Estimated by a model fitted to DFT

Formula  Space group  Case  Theory  Result
beta-gallium oxide  C2/m  titanium–silver defect pair (Ti_Ga–Ag_Ga)  ML-hybrid DFT (HSE06)  binding energy (positive if they attract) (Ag_Ga(+1) + Ti_Ga(+1) → Ag_Ga–Ti_Ga(+2)) -0.1 eV
germanium  -  manganese–sulfur defect pair (Mn_i–S_Ge)  ML-estimated hybrid DFT (HSE06)  binding energy (positive if they attract) (S_Ge(0) + Mn_i(0) → S_Ge–Mn_i(0)) 1.31 eV